Estimates, from a fitted model

Columns: ML-estimated forbidden gap [electron-volts]; ML-estimated bulk modulus [GPa]
Ba0.96Sr0.04HfN2 | 2.14 101
CsCuI3 | 1.45 13.1
CsRb2GeAsS5 | 2.74 16.2
Cu0.32As0.3Bi1.7Se3 | 0.66 40.4
Pb0.91Sn0.09Se | 0.12 52
EuTa3O9 | 3.38 176
BiSeBr0.8Cl0.2 | 1.48 26.6
K1.7Na0.3Rb2Eu4Ta2O13 | 3.43 92
CsAg5S3 | 1.26 39.2
As0.9P0.1 | 0.59 37.8
KCuSiO3F | 3.15 64
GdScSe3 (Cmcm) | 1.19 68
Li4Mo2SCl10 | 1.76 25.0
Cs2Ga6Fe3Te9Se4 | 1.11 25.2
Rb3Ag4B7O14 | 3.32 44.1
SnH5CI2.37Cl0.63N2 | 1.85 10.1